Machine-learning estimates for real and hypothetical materials

Co13 Ni2 Pt12 Th1(101) surface [I4/mmm] by ML-r2SCAN → surface formation energy 1.94 J/m²
tin sesquiselenide(0001) surface [R$\bar{3}$m] by ML-r2SCAN → surface formation energy 0.05 J/m²
LiTl3Ag2Mg2Hg2S10 [C222], (011) surface by ML-r2SCAN → surface formation energy 0.37 J/m²
Mg2OsH6 [Fm-3m], (111) surface by ML-r2SCAN → surface formation energy 0.52 J/m²
Mn1 Nb3(114) surface [P4/mmm] by ML-r2SCAN → surface formation energy 2.36 J/m²
Ag1 Mg1 O12 Zn2(104) surface [P4/mmm] by ML-r2SCAN → surface formation energy 0.26 J/m²
As2 Ca1 Cu1 Dy1(10$\bar{1}$3) surface [P6$_{3}$mc] by ML-r2SCAN → surface formation energy 1.07 J/m²
Al8 Gd7 O24 Pr1(12$\bar{1}$) surface [Cm] by ML-r2SCAN → surface formation energy 1.62 J/m²
Ca2 Hg1 Sb4(110) surface [P$\bar{4}$m2] by ML-r2SCAN+rVV10 → surface formation energy 0.58 J/m²
LuCuI4 [C2/m], (20-1) surface by ML-r2SCAN+D4 → surface formation energy 0.11 J/m²
Ga1 La1 Se2(010) surface [Pm] by ML-r2SCAN+rVV10 → surface formation energy 0.82 J/m²
Y8Cd8In7GaSe32 [Imma], (110) surface by ML-r2SCAN+rVV10 → surface formation energy 0.58 J/m²
Fe3Co12Ru [P4/mmm], (110) surface by ML-r2SCAN → surface formation energy 2.61 J/m²
Cu6MnO8 [I422], (100) surface by ML-r2SCAN → surface formation energy 1.00 J/m²
Rb4KF5 [I4/m], (100) surface by ML-r2SCAN → surface formation energy 0.28 J/m²
La1 Pt2(100) surface [Fd$\bar{3}$m] by ML-r2SCAN → surface formation energy 1.30 J/m²